compound, space group, case, theory, remark, result
a-B0.58Al0.32Si0.1O0.68N0.58, -, -, ML-r2SCAN meta-GGA, a learned potential made the glass, static dielectric constant ε0 6.3
AuIn2(111)/monolayer GeS, -, -, ML-r2SCAN+rVV10 with HSE06 band edges, this method failed a lab check, electron Schottky barrier 0.9 eV
Dy5 Hf2 Pt10 Ta3, "I4/mmm, #139", (101) slab, ML-r2SCAN meta-GGA, -, γ_surf 1.6 J m⁻²
"crystalline CrRu gate electrode on a-Al2O3, interfacial oxygen 7 nm⁻²", -, -, ML-r2SCAN meta-GGA, a learned potential made the glass, unrelaxed interfacial separation energy per unit area 1.5 J m⁻²
CdF2, Fm-3m, Cd on F's site, ML-r2SCAN with HSE06 band edges, further charges may be stable, ε(0/−1) − Ev 5.0 eV
Cr1 O5 Y2, "Cc, #9", -, ML-r2SCAN+U, -, bulk modulus 155 GPa
F19 Ge1 Ho1 Na3 Sc3, "P212121, #19", -, ML-HSE06 hybrid DFT, 4f levels left out, predicted VBM–CBM gap 8.6 eV
Cl6 Eu4 O1, "P63mc, #186", "Cl vacancy migration, ion charge: -1, path: the easiest", ML-HSE06 on a learned potential's paths, -, migration energy barrier 0.5 eV